Approximate values from a learned model (not first-principles results):

[ML-r2SCAN+rVV10] single-layer arsenene supported on Pd(111): ideal work of separation (unrelaxed) = 2.0 J m⁻²
[ML-r2SCAN+rVV10] monolayer MoSi2N4 on Pt(111): ideal work of separation (unrelaxed) = 0.5 J m⁻²
[ML-r2SCAN+rVV10] single-layer BiOI supported on VTe2: ideal work of separation (unrelaxed) = 0.2 J m⁻²
[ML-r2SCAN+rVV10] single-layer WSe2 supported on Ag(111): ideal work of separation (unrelaxed) = 0.6 J m⁻²